Ag<sub>2</sub>BaGeS<sub>4</sub> (001)/cubic CdSe (110) heterointerface
functional: ML-r2SCAN+rVV10 with HSE06 band edges
valence offset (film less substrate): 0.53 eV

Zn<sub>2</sub>W (P6<sub>3</sub>/mmc)
functional: ML-r²SCAN
estimated band gap: 0.00 eV

SrSn<sub>0.75</sub>Hf<sub>0.25</sub>O<sub>3</sub>/PbHfO<sub>3</sub> heterojunction, (001) orientation, at the in-plane lattice constant of YLuO<sub>3</sub>
functional: an ML model of a dielectric-dependent hybrid + spin-orbit coupling
remark: this method failed a lab check
hole barrier from the first layer into the second: -1.37 eV

Sn<sub>3</sub>Cr<sub>3</sub>Hf<sub>2</sub>AsO<sub>18</sub>(010) surface (Ima2)
functional: ML-r2SCAN+U
ionization energy: 6.94 eV

Mo<sub>2</sub>Ag<sub>2</sub>O<sub>7</sub>(20-1) surface (C2/m)
functional: ML-r²SCAN
ionization energy: 6.67 eV

YLaGe (P4/nmm)
functional: ML-PBEsol
phonon-limited resistivity at 300 K: 110 μΩ cm

NaAgPuS3 (P21/m), at 300 K
functional: ML-r2SCAN+rVV10
isotopically pure lattice thermal conductivity: 1.16 W/(m K)

ordered Ge<sub>0.2</sub>Si<sub>0.8</sub>C (I-4)
functional: ML-r²SCAN
electronic permittivity by r2SCAN: 6.90

GaAs<sub>2</sub>(100) surface (P2<sub>1</sub>/c)
functional: ML-r²SCAN
ionization energy: 4.83 eV

BiMg2InO6 (R3)
functional: ML-HSE06
electronic permittivity: 4.18

In<sub>0.125</sub>Al<sub>0.6875</sub>Ga<sub>0.1875</sub>As/Si heterojunction, (001) orientation, at the in-plane lattice constant of Si<sub>0.75</sub>Ge<sub>0.25</sub>
functional: ML-HSE06 + spin-orbit coupling
remark: this method failed a lab check
electron barrier from the first layer into the second: -0.42 eV

amorphous Hf89Mg11 oxynitride with 39% N
functional: ML-r2SCAN with HSE06's shift
remark: a learned potential made the glass; this method failed a lab check
estimated Tauc gap: 3.47 eV

crystalline Hf3Sc on amorphous ZrO2
functional: ML-r²SCAN
remark: a learned potential made the glass
unrelaxed work of separation: 4.79 J/m²

SnAgTlTe<sub>2</sub> (Pnma), H at an interstitial site (H<sub>i</sub>)
functional: an ML model of the study of a defect (r2SCAN+rVV10, against HSE06's band edges)
remark: further charges may be stable
defect's formation energy in mid-gap, under the growth that favours it: 1.54 eV

β-AlGaO3/β-Al1.5In0.25Ga0.25O3 on β-Al1.5In0.25Ga0.25O3(−201)
functional: an ML model of a dielectric-dependent hybrid + spin-orbit coupling
remark: this method failed a lab check
electron barrier from the first layer into the second: 0.16 eV

β-Ga<sub>0.75</sub>Al<sub>1.25</sub>O<sub>3</sub>/β-Al<sub>1.25</sub>In<sub>0.25</sub>Ga<sub>0.5</sub>O<sub>3</sub> heterojunction, (−201) orientation, at the in-plane lattice constant of β-Al<sub>0.75</sub>Ga<sub>1.25</sub>O<sub>3</sub>
functional: an ML model of a dielectric-dependent hybrid + spin-orbit coupling
remark: this method failed a lab check
hole barrier from the first layer into the second: -0.25 eV

Na2Pd2Sb (C2/c)
functional: ML-r²SCAN
plasma frequency: 2.63 eV

TlSbSe<sub>2</sub>(10-11) surface (R-3m)
functional: ML-r2SCAN+rVV10
surface energy: 0.34 J/m2

NaGdTe<sub>2</sub>O<sub>8</sub> (P-1)
functional: ML-r²SCAN
remark: without LO-TO splitting
highest zone-center phonon frequency: 825 cm-1

CaTaF7 (P21/m), neutral F vacancy, F-rich
functional: ML-r²SCAN
formation energy: 5.79 eV

CaLiB<sub>9</sub>(001) surface (P4/mmm)
functional: ML-r²SCAN
surface energy: 2.07 J/m2

Ca4SbCl5 (Immm), (011) surface
functional: ML-r²SCAN
ionization energy: 4.46 eV

SnScAgSe<sub>3</sub>(120) surface (Pnma)
functional: ML-r²SCAN
surface energy: 0.32 J/m2

Al<sub>2</sub>Ru(001) surface (I4/mmm)
functional: ML-r²SCAN
work function: 3.07 eV